{"formula": "amorphous Al52Hf48 oxynitride with 36% N", "xc": "ML-r²SCAN+rVV10", "remark": "a learned potential made the glass", "E_form [eV/atom]": -2.71}
{"formula": "amorphous SiO2-TiO2-SrO (molar ratio 60:25:15)", "xc": "ML-r²SCAN+rVV10", "remark": "a learned potential made the glass", "E_form [eV/atom]": -3.12}
{"formula": "amorphous Mg36Hf27Ti22La15 oxide", "xc": "ML-r²SCAN+rVV10", "remark": "a learned potential made the glass", "E_form [eV/atom]": -3.41}
{"formula": "amorphous ZrO2-Ta2O5 (molar ratio 85.7:14.3)", "xc": "ML-r²SCAN+rVV10", "remark": "a learned potential made the glass", "E_form [eV/atom]": -3.50}
{"formula": "amorphous Sb34Se29Ag20Ge17", "xc": "ML-r²SCAN+rVV10", "remark": "a learned potential made the glass", "E_form [eV/atom]": 0.00}
{"formula": "amorphous S57Ti33Si10", "xc": "ML-r²SCAN+rVV10", "remark": "a learned potential made the glass", "E_form [eV/atom]": -1.16}
{"formula": "amorphous Te69H20N11 (mass density 2.555 g cm⁻³)", "xc": "ML-r²SCAN+rVV10", "remark": "a learned potential made the glass", "E_form [eV/atom]": 0.19}
{"formula": "amorphous Al2O3/SiO2-doped ZrO2 (2.6 mol% Al2O3 and 2.1 mol% SiO2)", "xc": "ML-r²SCAN+rVV10", "remark": "a learned potential made the glass", "E_form [eV/atom]": -3.63}
{"formula": "amorphous SiO2-GeO2-Al2O3-CaO (molar ratio 47:38.3:9.3:5.5)", "xc": "ML-r²SCAN+rVV10", "remark": "a learned potential made the glass", "E_form [eV/atom]": -2.56}
{"formula": "amorphous In2O3-SiO2-Ga2O3 (molar ratio 52.4:38.7:8.9)", "xc": "ML-r²SCAN+rVV10", "remark": "a learned potential made the glass", "E_form [eV/atom]": -2.12}
{"formula": "amorphous Te84Sb8Ge5As3", "xc": "ML-r²SCAN+rVV10", "remark": "a learned potential made the glass", "E_form [eV/atom]": 0.09}
{"formula": "amorphous HfO2-MgO-SiO2-Al2O3 (molar ratio 71.4:16.3:10.2:2)", "xc": "ML-r²SCAN+rVV10", "remark": "a learned potential made the glass", "E_form [eV/atom]": -3.54}
{"formula": "amorphous Te60Se23As17", "xc": "ML-r²SCAN+rVV10", "remark": "a learned potential made the glass", "E_form [eV/atom]": 0.10}
{"formula": "amorphous La2O3-SiO2-HfO2-Al2O3 (molar ratio 25.5:33.1:29:12.4)", "xc": "ML-r²SCAN+rVV10", "remark": "a learned potential made the glass", "E_form [eV/atom]": -3.51}
{"formula": "Sc48Si26Ga26 glass", "xc": "ML-r²SCAN+rVV10", "remark": "a learned potential made the glass", "E_form [eV/atom]": -0.54}
{"formula": "amorphous HfO2-doped SiO2 (17 mol% HfO2)", "xc": "ML-r²SCAN+rVV10", "remark": "a learned potential made the glass", "E_form [eV/atom]": -3.07}